Machine-learning estimates, not calculations

[ML-predicted HSE06] alpha-quartz SiO2, 1NN complex of F on the O sublattice with Nb on the Si sublattice: reaction energy gain for F_O(+1) + Nb_Si(+1) → F_O–Nb_Si(+2) = -0.48 eV
[surrogate HSE06] zircon, ZrSiO4, complex of Cu on the Zr site and Mn on the Si site: binding energy (positive if they attract) (Cu_Zr(-3) + Mn_Si(-1) → Cu_Zr–Mn_Si(-4)) = -0.45 eV
[ML-HSE06] InGaZnO4 (P2/m), Mg on Ga's site next to N on O's site, an ordered alloy: binding energy (positive if they attract) (between neutral defects) = 0.52 eV
[surrogate HSE06] zinc-blende InP, As on the P sublattice as a nearest neighbour of an interstitial K atom: binding energy at E_F = mid-gap = 0.03 eV